Estimated by a model fitted to DFT

At the ML-r2SCAN level, interstitially diffusing Au, q = +2 in anatase TiO2 shows a kinetic barrier to long-range diffusion of 1.36 eV.